Predictions of a model fitted to DFT for materials that may not exist (not simulated directly).

The neutral aluminum vacancy (V_Al) in AlAu₄Mg₅ in P4/mmm (Al-rich) was studied in ML-r²SCAN, where its E_form equals 0.28 eV. The neutral lanthanum vacancy (V_La) in NbLaCa₂O₆ in Pc (La-rich) was studied in ML-r²SCAN, where its E_form equals 12.31 eV. Within ML-r²SCAN, a neutral In vacancy in Zr3Pt3In2Sb in Imm2 (In-rich) is found to have an E_form of 3.03 eV. The neutral oxygen vacancy (V_O) in Sn₂CoMg₂GeO₉ in R3̄ (O-rich) was studied in ML-r²SCAN, where its E_form equals 4.50 eV. Within ML-r²SCAN, a neutral Ca vacancy in Ca6MgAu2 in Immm (Ca-rich) is found to have an E_form of 1.21 eV. Within ML-r²SCAN+rVV10, the neutral sulfur vacancy (V_S) in MgCe₃K₃S₈ in R3̄m (S-rich) is found to have an E_form of 2.68 eV. The neutral silver vacancy (V_Ag) in HgAgBa₄PSb in P4/mmm (Ag-rich) was studied in ML-r²SCAN, where its E_form equals 0.13 eV. Within ML-r²SCAN, a neutral Si vacancy in CeFeSi2 in Cmcm (Si-rich) is found to have an E_form of 1.86 eV. Within ML-r²SCAN, the neutral nitrogen vacancy (V_N) in Li₄GeZr₃N₆ in P3m1 (N-rich) is found to have an E_form of 3.21 eV. The neutral titanium vacancy (Vac_Ti) in Co₄VTi₂Ge in P4/nmm (Ti-rich) was studied in ML-r²SCAN, where its E_form equals 2.44 eV. The neutral zinc vacancy (V_Zn) in Ga₅Zn₃Ba₂ in Pca2₁ (Zn-rich) was studied in ML-r²SCAN, where its E_form equals 0.75 eV. Within ML-r²SCAN, the neutral zinc vacancy (V_Zn) in Al₇Zn₄Ag in P3̄m1 (Zn-rich) is found to have an E_form of 0.17 eV. The neutral copper vacancy (V_Cu) in Cu₂SrO₃ in Pmmn (Cu-rich) was studied in ML-r²SCAN, where its E_form equals 1.78 eV. The neutral magnesium vacancy (V_Mg) in AuMg₃ in P6₃/mmc (Mg-rich) was studied in ML-r²SCAN, where its E_form equals 1.00 eV. Within ML-r²SCAN, the neutral oxygen vacancy (V_O) in NbBiCa₂O₆ in P2₁/c (O-rich) is found to have an E_form of 4.54 eV. The neutral sodium vacancy (V_Na) in GaNaGeAs₂ in R3m (Na-rich) was studied in ML-r²SCAN+rVV10, where its E_form equals 1.50 eV. Within ML-r²SCAN, the neutral bromine vacancy (V_Br) in Cd₂AsBr in I4̄2d (Br-rich) is found to have an E_form of 2.57 eV. Within ML-r²SCAN, the neutral oxygen vacancy (V_O) in BaCaO₂ in Pnma (O-rich) is found to have an E_form of 6.43 eV. Within ML-r²SCAN, the neutral nickel vacancy (V_Ni) in Pt₃Ni₄ in I4/mmm (Ni-rich) is found to have an E_form of 1.21 eV. Within ML-r²SCAN, the neutral tellurium vacancy (V_Te) in Sn₆HfTe₈ in R3̄ (Te-rich) is found to have an E_form of 1.83 eV. The neutral oxygen vacancy (V_O) in Al₂Mg₂O₅ in P3̄m1 (O-rich) was studied in ML-r²SCAN, where its E_form equals 6.31 eV. Within ML-r²SCAN+rVV10, the neutral tellurium vacancy (V_Te) in Nd₅SeTe₄ in Immm (Te-rich) is found to have an E_form of 3.91 eV. The neutral barium vacancy (V_Ba) in Ti₄CaBa₃O₁₂ in I4mm (Ba-rich) was studied in ML-r²SCAN, where its E_form equals 9.20 eV. The neutral antimony vacancy (V_Sb) in TiHo₃Sb₄ in Amm2 (Sb-rich) was studied in ML-r²SCAN, where its E_form equals 2.91 eV. A neutral O vacancy in Tb4Sb4O13 in F-43m (O-rich) was studied in ML-r²SCAN, where its E_form equals 2.81 eV. The neutral silver vacancy (V_Ag) in SnZnAg₂Se₂S₂ in Fmm2 (Ag-rich) was studied in ML-r²SCAN+rVV10, where its E_form equals 0.46 eV. Within ML-r²SCAN, the neutral nitrogen vacancy (V_N) in Hf₃SmCaN₅ in R3m (N-rich) is found to have an E_form of 4.08 eV. Within ML-r²SCAN+rVV10, the neutral sulfur vacancy (V_S) in Mg₂TeS in I4̄2d (S-rich) is found to have an E_form of 4.70 eV. Within ML-r²SCAN, the neutral oxygen vacancy (V_O) in MnCaSiO₅ in C2/c (O-rich) is found to have an E_form of 2.40 eV. Within ML-r²SCAN, the neutral cobalt vacancy (V_Co) in IrCo₃S₈ in R3̄ (Co-rich) is found to have an E_form of 1.74 eV. The neutral oxygen vacancy (V_O) in ErNaGeO₄ in Pnma (O-rich) was studied in ML-r²SCAN, where its E_form equals 4.14 eV. The neutral beryllium vacancy (V_Be) in BeBa₃S₄ in I4̄2m (Be-rich) was studied in ML-r²SCAN, where its E_form equals 3.90 eV.